Approximate values: calculated results with some random noise added.

The table lists the approximate r²SCAN segregation energy at the deepest site for scandium in nickel at 850 K as about -1.14 eV.
Estimated segregation energy at the deepest site for ruthenium in tungsten at 700 K (approximate r²SCAN): -2.0 eV.
As for copper in titanium at 450 K, the segregation energy at the deepest site with approximate r²SCAN comes out at -0.57 eV.
Here the segregation energy at the deepest site for hydrogen in silver at 400 K is given by approximate r²SCAN as -0.30 eV.
If approximate r²SCAN is used for aluminum in molybdenum at 650 K, the resulting segregation energy at the deepest site is -0.3 eV.
As for scandium in titanium at 450 K, the segregation energy at the deepest site with approximate r²SCAN comes out at about 0.19 eV.
With exchange and correlation described by approximate r²SCAN, the segregation energy at the deepest site for antimony in aluminum at 400 K is -1.25 eV.
The short answer is that the approximate r²SCAN segregation energy at the deepest site for aluminum in rhodium at 500 K is -0.5 eV.
At the approximate r²SCAN level, the segregation energy at the deepest site for Sr in Al at 500 K is -2.2 eV.
